Learned estimates of DFT results for possibly hypothetical materials

## Zn₃MgS₄ (P4̄3m), tin incorporated on the zinc sublattice
ML-HSE results
remark: further charges may be stable
donor level (+1/0) above Ev: 2.07 eV

## Nb₂Rb₆Te₄Se₃S (C2/c), barium incorporated on the rubidium sublattice
ML-HSE results
remark: further charges may be stable
donor level (+1/0) above Ev: 1.66 eV